LaBiO₃ (I4/mcm) by ML-r2SCAN → c-axis hole effective mass 1.6 m0